crystal  space group  case  theory  cutoff frequency for 50% of the phonon heat transport [cm⁻¹]
PaRuSiP₇  P-3, no. 147  at 300 kelvin  ML-r²SCAN  63